Rh (111) coating on VB (101)
functional: ML-r2SCAN+rVV10
remark: this method failed a lab check
work of separation: 4.97 J/m^2

CuAu (101) coating on Sr-terminated SrHfO₃ (101)
functional: ML-r2SCAN+rVV10
remark: this method failed a lab check
work of separation: 0.97 J/m^2

Co(0001) on LaGaO3(010) (orthorhombic perovskite structure)
functional: ML-r2SCAN+rVV10
remark: this method failed a lab check
work of separation: 2.29 J/m^2

Ag (001) coating on CaMoO₄ (112)
functional: ML-r2SCAN+rVV10
remark: this method failed a lab check
work of separation: 0.58 J/m^2

In (101) coating on B-terminated HfB₂ (0001)
functional: ML-r2SCAN+rVV10
remark: this method failed a lab check
work of separation: 2.44 J/m^2

Pd(001) on N-ended TaN(11−21) (ε-TaN structure)
functional: ML-r2SCAN+rVV10
remark: this method failed a lab check
work of separation: 3.25 J/m^2

Cd(0001) on BeAl2O4(101) (olivine structure)
functional: ML-r2SCAN+rVV10
remark: this method failed a lab check
work of separation: 0.67 J/m^2

TiN(001) on TiSi(210) (FeB structure)
functional: ML-r2SCAN+rVV10
remark: this method failed a lab check
work of separation: 1.65 J/m^2

Ni (001) coating on B-terminated TaB₂ (0001)
functional: ML-r2SCAN+rVV10
remark: this method failed a lab check
work of separation: 4.61 J/m^2

Au (001) coating on Sn-terminated Ti₂SnC (0001)
functional: ML-r2SCAN+rVV10
remark: this method failed a lab check
work of separation: 2.19 J/m^2

V (110) coating on BeAl₂O₄ (100)
functional: ML-r2SCAN+rVV10
remark: this method failed a lab check
work of separation: 2.24 J/m^2

Bi(0001) on MgTiO3(10−14) (ilmenite structure)
functional: ML-r2SCAN+rVV10
remark: this method failed a lab check
work of separation: 0.34 J/m^2